Machine-learning estimates, not calculations

estimated r2SCAN+rVV10 gives a film of P-42_1m BaTe3(100) on P6_3mc BeO(10-10) a work of separation of 0.36 J/m².